{"compound": "crystalline TiIr on amorphous Al2O3 with 2 O/nm² between them", "method": "ML-r2SCAN", "remark": "a learned potential made the glass; this method failed a lab check", "effective work function (EWF) [eV]": 4.39}
{"compound": "crystalline NbAlN2 in contact with HfO2, with 2 O/nm² at the interface", "method": "ML-r2SCAN", "remark": "a learned potential made the glass; this method failed a lab check", "effective work function (EWF) [eV]": 3.79}
{"compound": "Y3Cd in contact with Al2O3", "method": "ML-r2SCAN", "remark": "a learned potential made the glass; this method failed a lab check", "effective work function (EWF) [eV]": 3.42}
{"compound": "crystalline Zr3IrC4 on amorphous HfO2", "method": "ML-r2SCAN", "remark": "a learned potential made the glass; this method failed a lab check", "effective work function (EWF) [eV]": 4.27}
{"compound": "crystalline TiTaN2 on amorphous Al2O3", "method": "ML-r2SCAN", "remark": "a learned potential made the glass; this method failed a lab check", "effective work function (EWF) [eV]": 4.97}
{"compound": "Zr3Os in contact with SiO2", "method": "ML-r2SCAN", "remark": "a learned potential made the glass; this method failed a lab check", "effective work function (EWF) [eV]": 3.55}
{"compound": "Hf3Sr in contact with SiO2", "method": "ML-r2SCAN", "remark": "a learned potential made the glass; this method failed a lab check", "effective work function (EWF) [eV]": 2.88}
{"compound": "BeHf on amorphous Al2O3 with 2 O/nm² between them", "method": "ML-r2SCAN", "remark": "a learned potential made the glass; this method failed a lab check", "effective work function (EWF) [eV]": 3.62}
{"compound": "Ta3Sr in contact with Al2O3", "method": "ML-r2SCAN", "remark": "a learned potential made the glass; this method failed a lab check", "effective work function (EWF) [eV]": 3.26}
{"compound": "crystalline AgHf in contact with ZrO2", "method": "ML-r2SCAN", "remark": "a learned potential made the glass; this method failed a lab check", "effective work function (EWF) [eV]": 3.61}
{"compound": "Ta3W in contact with HfSiO4, with 4.5 O/nm² at the interface", "method": "ML-r2SCAN", "remark": "a learned potential made the glass; this method failed a lab check", "effective work function (EWF) [eV]": 4.35}
{"compound": "largely disordered AgAl in contact with HfO2", "method": "ML-r2SCAN", "remark": "a learned potential made the glass; this method failed a lab check", "effective work function (EWF) [eV]": 3.53}